Properties predicted by machine learning for possibly hypothetical materials (not first-principles results)

Y25GaO39 [P1] | ML-DFT-r2SCAN | Debye sound velocity v_D: 4.0 km s⁻¹
Rb2CdBTeHO6 [P-1] | ML-r2SCAN+SOC | conduction-band spin-splitting coefficient α: 0.000 eV Å
Ge0.53125Si0.46875/Ge0.25Si0.75 heterojunction, coherently strained to (110)-oriented Ge | ML-HSE06+SOC | estimated band gap of Si0.46875Ge0.53125: 0.9 eV
InRh2Ir [Amm2] | ML-DFT-r2SCAN | smallest eigenvalue of the unscreened plasma frequency tensor: 3.2 eV
YHo2ThNi4 [P-6m2] | ML-DFT-r2SCAN | V/N: 20 Å3/atom
Be3Te2S [P3m1] | ML-r2SCAN+rVV10 and r2SCAN | electron Fröhlich parameter α_e: 0.30
Ca7HfN6 [Ibam] | ML-r2SCAN+SOC | valence-band spin splitting: 0.0 meV
BaV2Sb2 [Pnma] | ML-DFT-r2SCAN | Poisson ratio: 0.24